# A fitted model's guesses for real and hypothetical materials (not calculations)

[ML-r2SCAN+rVV10 shifted to the HSE06 gap] C8H18SbBr2NO2 (space group P-1): absorption threshold for vertical transitions at α = 1 μm⁻¹ = 4.61 eV
[ML-r2SCAN+rVV10 shifted to the HSE06 gap] tantalum oxytrifluoride (TaOF3) (space group Cmcm): absorption threshold for vertical transitions at α = 1 μm⁻¹ = 5.23 eV
[ML-r2SCAN shifted to the HSE06 gap with spin–orbit coupling] gallium borate (GaBO3) (space group R-3c): absorption threshold for vertical transitions at α = 1 μm⁻¹ = 6.16 eV
[ML-r2SCAN+rVV10 shifted to the HSE06 gap] C3H4ON2S (space group C2/c): absorption threshold for vertical transitions at α = 1 μm⁻¹ = 3.99 eV
[ML-r2SCAN+rVV10 shifted to the HSE06 gap] HgMo2Te4 (space group P-3m1): absorption threshold for vertical transitions at α = 1 μm⁻¹ = 1.33 eV
[ML-r2SCAN+rVV10 shifted to the HSE06 gap] K3Bi2TiTe6 (space group C2/m): absorption threshold for vertical transitions at α = 1 μm⁻¹ = 2.08 eV
[ML-r2SCAN shifted to the HSE06 gap] SrMg2FeH8 (space group P-3m1): absorption threshold for vertical transitions at α = 1 μm⁻¹ = 4.39 eV
[ML-r2SCAN shifted to the HSE06 gap] Nb2O3(PO4)2 (space group Pnma): absorption threshold for vertical transitions at α = 1 μm⁻¹ = 3.98 eV
[ML-r2SCAN+rVV10 shifted to the HSE06 gap] GdZn14Ga7Ag8Te28S2 (space group I-42m): absorption threshold for vertical transitions at α = 1 μm⁻¹ = 1.72 eV
[ML-r2SCAN shifted to the HSE06 gap] Cs4ThW4O16 (space group I41/a): absorption threshold for vertical transitions at α = 1 μm⁻¹ = 6.25 eV
[ML-r2SCAN+rVV10 shifted to the HSE06 gap] K6OBr2Cl2 (space group C2/m): absorption threshold for vertical transitions at α = 1 μm⁻¹ = 3.18 eV
[ML-r2SCAN+rVV10 shifted to the HSE06 gap] B2Se2BrCl (space group Cm): absorption threshold for vertical transitions at α = 1 μm⁻¹ = 4.10 eV
[ML-r2SCAN+rVV10 shifted to the HSE06 gap] ZnP4O6Cl10 (space group P-1): absorption threshold for vertical transitions at α = 1 μm⁻¹ = 5.95 eV
[ML-r2SCAN shifted to the HSE06 gap] Ba2Mg3F10 (space group C2/m): absorption threshold for vertical transitions at α = 1 μm⁻¹ = 9.65 eV
[ML-r2SCAN shifted to the HSE06 gap with spin–orbit coupling] FrRb3K2Br6 (space group Cm): absorption threshold for vertical transitions at α = 1 μm⁻¹ = 5.13 eV
[ML-r2SCAN+U shifted to the HSE06 gap] Ba2Li3Ca4Mg3O18 (space group P-1): absorption threshold for vertical transitions at α = 1 μm⁻¹ = 2.92 eV